## SrCaBeBiSb [No. 36]
ML-r2SCAN + spin-orbit coupling results
r2SCAN-calculated gap including spin-orbit effects: 0.24 eV

## I4mm BaSrTi2O6(110) [perovskite (100)] on I4/mmm CaO2(001)
ML-r2SCAN+rVV10 results
interface dipole potential step ΔV: 0.84 eV

## Fm-3m HoS(100) on Fddd TiGa2(010)
ML-r2SCAN+rVV10 results
contact potential: -2.18 eV

## Ag8Sn4Te3S9 [No. 36]
ML-r2SCAN+rVV10 and r2SCAN results
highest infrared intensity among the vibrational modes: 639 km/mol

## BaTi15Zn9Cr12Au2 [No. 2]
ML-r2SCAN results
spin wave (SW) bandwidth WSW: 428 meV

## AuPS4 [No. 23]
ML-r2SCAN+rVV10 shifted to the HSE06 gap results
n (E ∥ c, λ = 589 nm): 2.43

## Lu2HfO4S [No. 166]
ML-r2SCANh, of the electrons alone, at long wavelengths results
refractive index (RI): 2.16

## Sr2GaZn3 [Cm]
ML-r2SCAN results
electronic density of states at the Fermi level N(EF): 0.464 per eV per atom